Within ML-r2SCAN meta-GGA, PdCaTeO6 (space group P-6m2) is found to have a hole mass of 4 m_e. A vacant O site (Va_O) in VMgSiO4 (space group Imma) was studied in ML-HSE06 hybrid DFT (remark: further charges may be stable), where its transition level above valence band (+1/0) equals 1.4 eV.